Properties predicted by machine learning for known or invented materials (not first-principles results):

When NaZn2AlO4 in I-42m, #121 is calculated with ML-hybrid DFT (HSE06), the predicted band-gap energy is 3.90 eV.
We ran ML-hybrid DFT (HSE06) on CaGePd8N8O8 in R-3m, #166 and found that its predicted band-gap energy is 0.00 eV.